# Output of a DFT surrogate (not first-principles results)

crystal; space group; case; theory; remark; formation energy of the defect with the Fermi level at mid-gap, under growth conditions that favour it [eV]
BeTiO3; R3c, rhombohedral; cobalt incorporated on the titanium sublattice; an ML model of the study of a defect (r2SCAN, against HSE06's band edges); further charges may be stable; 0.9
Si15As11; I-43m, cubic; chromium incorporated on the silicon sublattice; an ML model of the study of a defect (r2SCAN, against HSE06's band edges); further charges may be stable; 2.0